Q: What does ML-r2SCAN meta-GGA give for MnZnGa [P4/nmm, no. 129]?
A: The average interband contribution to Im(ε) in the 800–2500 nm range is 34.

Task: estimate the ML-r2SCAN meta-GGA result for TaNi2Ru [Cmcm, no. 63].
Answer: average interband contribution to Im(ε) in the 800–2500 nm range 43

Q: What does ML-r2SCAN meta-GGA give for Y8P3NS3 [R-3m, no. 166]?
A: The average interband contribution to Im(ε) in the 800–2500 nm range is 17.

Q: What does ML-r²SCAN+rVV10 give for Hf2Te3S [P-3m1, no. 164]?
A: The average interband contribution to Im(ε) in the 800–2500 nm range is 6.

Q: What does ML-r2SCAN meta-GGA give for Ga4Ni2Pt15 [P-31m, no. 162]?
A: The average interband contribution to Im(ε) in the 800–2500 nm range is 57.

Task: estimate the ML-r2SCAN meta-GGA result for FePdP [P-3, no. 147].
Answer: average interband contribution to Im(ε) in the 800–2500 nm range 38

Task: estimate the ML-r2SCAN meta-GGA result for Sr5Sc2Zn3Ir4Au2 [P3m1, no. 156].
Answer: average interband contribution to Im(ε) in the 800–2500 nm range 28

Task: estimate the ML-r2SCAN meta-GGA result for Ba3Al2GeSi [Imm2, no. 44].
Answer: average interband contribution to Im(ε) in the 800–2500 nm range 10

Task: estimate the ML-r2SCAN meta-GGA result for YAgRu2Ga2 [P-3m1, no. 164].
Answer: average interband contribution to Im(ε) in the 800–2500 nm range 40

Task: estimate the ML-r2SCAN meta-GGA result for Ba3Te7Ge2 [R-3m, no. 166].
Answer: average interband contribution to Im(ε) in the 800–2500 nm range 9

Task: estimate the ML-r2SCAN meta-GGA result for LaZn2Ga3 [Cmcm, no. 63].
Answer: average interband contribution to Im(ε) in the 800–2500 nm range 53

Q: What does ML-r2SCAN meta-GGA give for Ta5In3 [I4/mcm, no. 140]?
A: The average interband contribution to Im(ε) in the 800–2500 nm range is 37.